Values estimated by a neural network for real and hypothetical materials:

- Zr2CuTe2Ir4 [P3m1]: ML-r2SCAN resistivity at 300 K 63 μΩ cm
- Zr5Te4 [I4/m, No. 87]: ML-r2SCAN mean linear thermal expansion at 300 K 10.9 ppm/K
- Li(110) on BeO(10−10) (wurtzite structure): ML-r2SCAN+rVV10 (remark: this method failed a lab check) work of separation 0.65 J/m²
- junction between In0.0625Al0.5625Ga0.375As0.9375P0.0625 and AlAsSb (43.75% Sb) on a (001) InP substrate: ML-HSE06 with spin–orbit coupling (remark: this method failed a lab check) hole barrier from the first layer into the second -0.08 eV
- glassy 75.8SiO2-13Al2O3-11.2Y2O3 (mol%): ML-r2SCAN (remark: a learned potential made the glass) formation energy -3.11 eV/atom
- AuPu2Se [Cmcm, No. 63]: ML-r2SCAN+rVV10 plasma frequency 2.00 eV
- Sr3As2 [R32, No. 155]: ML-r2SCAN (remark: without LO-TO splitting) highest zone-center phonon frequency 164 cm⁻¹
- Fe2CrO5 [Cmcm], (110) surface, from the bulk band edges: ML-r2SCAN+U ionization potential 5.74 eV
- VIrPt2 [P4/mmm]: ML-r2SCAN bulk modulus 283 GPa
- junction between In0.4375Ga0.5625As0.125P0.875 and ZnTe on a (001) In0.125Ga0.875As substrate: ML-HSE06 with spin–orbit coupling (remark: this method failed a lab check) hole barrier from the first layer into the second -0.64 eV
- Sn [Fd-3m, No. 227], dilute Hf impurity: ML-r2SCAN heat of solution from its element 2.01 eV
- Co2ZrIn [Fm-3m], neutral Zr vacancy, Zr-rich: ML-r2SCAN formation energy 3.83 eV
- CdS0.25Se0.375Te0.375/CdS0.5625Se0.4375 on CdSe0.75Te0.25(001): ML-HSE06 with spin–orbit coupling (remark: this method failed a lab check) electron barrier from the first layer into the second -0.10 eV
- junction between In0.9375Al0.0625As0.875Sb0.125 and InAlAs (43.75% In) on a (001) GaSb substrate: ML-HSE06 with spin–orbit coupling (remark: this method failed a lab check) hole barrier from the first layer into the second 0.20 eV
- CsRb2MnO4 [I-42m]: ML-r2SCAN+U mean electron effective mass 4.6 electron masses
- BiCoO3 [Pnma, No. 62], I at the O position: ML-r2SCAN with HSE06 band edges (remark: further charges may be stable) transition level above valence band (0/-1) 1.98 eV
- Pa4Ba5O15 [P-3m1, No. 164], O diffusion via vacancies, ion charge: -2, path: the easiest: ML-r2SCAN on a learned potential's paths migration barrier 0.62 eV
- MnPrLiTe3 (110) [Cmcm, No. 63]: ML-r2SCAN+rVV10 (remark: 4f levels left out) ionization potential 4.94 eV
- I4/mmm TiAl3 (001) on P63/mmc Ru (10-10): ML-r2SCAN+rVV10 (remark: this method failed a lab check) work of separation 5.43 J/m²
- glassy Ge13As18Te15Se54: ML-HSE06 (remark: a learned potential made the glass) estimated gap without tail states 2.04 eV
- NbB2 on InAlAs2(001): ML-r2SCAN with HSE06 band edges (remark: this method failed a lab check) electron barrier 0.51 eV
- Ru2Si/GaN (000-1) Schottky contact: ML-r2SCAN interface energy 1.91 J/m²
- junction between Al0.4375Ga0.5625As0.6875P0.3125 and Al0.1875Ga0.8125As0.3125P0.6875 on a (001) GaP substrate: ML-HSE06 with spin–orbit coupling (remark: this method failed a lab check) hole barrier from the first layer into the second 0.11 eV
- Cu3Pt2Pd3 [Immm, No. 71]: ML-r2SCAN, quasi-harmonic to first order mean linear thermal expansion at 300 K by r2SCAN 11.9 10⁻⁶/K